Approximate values: calculated results with some random noise added.

This section concerns the (Al$_\text{Si}$ + Sc$_\text{Si}$) complex in 4H-silicon carbide, whose binding energy (positive if they attract) (Fermi level at mid-gap) in approximate hybrid DFT (HSE06) is about -0.21 eV.
Modelling B on Be's site next to a vacancy of Be in wurtzite BeO (P63mc) with approximate hybrid DFT (HSE06), one finds that the binding energy (positive if they attract) (B_Be(+1) + v_Be(-2) → B_Be–v_Be(-1)) is about 1.84 eV.
The value we adopt for the approximate r2SCAN+rVV10 with HSE06 band edges hole barrier of P-3m1 Sb2Te(0001) on R-3c Al2O3(0001) (remark: this method failed a lab check: a barrier's change between two metals on one substrate) is about 3.80 eV.
As for the (As$_\text{Si}$ + C$_\text{O}$) complex in α-quartz silica (remark: As_Si–C_O(+1) can rearrange into a lower defect; As_Si–C_O can rearrange into a lower defect), the transition level above valence band (+1/0) with approximate DFT (r2SCAN) comes out at about 1.82 eV.
The approximate PBE0 data give the binding energy (positive if they attract) (H_i(+1) + O_i(-2) → H_i–O_i(-1)) for the (H$_\text{i}$ + O$_\text{i}$) complex in hexagonal lanthanum oxide as 1.2 eV.
With the approximate DFT (r2SCAN) functional, the segregation energy (from the interior of In0.5Al0.5P) for Mg substituting for Al, Ga or In at the In$_{0.5}$Al$_{0.5}$P/In$_{0.5}$Ga$_{0.5}$P(001) interface (1.55×10¹⁴ cm⁻²) works out to -0.1 eV.
Evaluating the binding energy (positive if they attract) (La_Hf(-1) + W_Hf(-1) → La_Hf–W_Hf(-2)) for the (La$_\text{Hf}$ + W$_\text{Hf}$) complex in ordered Hf$_{0.5}$Zr$_{0.5}$O$_2$ (Pc, #7, ordered alloy phase) with approximate DFT (r2SCAN) gives about 0.72 eV.
